| Formula | Symmetry | Theory | Lowest volume plasmon energy Ep [eV] |
|---|---|---|---|
| Ru2 Se2 Si4 Y5 | I4/mcm | ML-r2SCAN meta-GGA | 17.0 |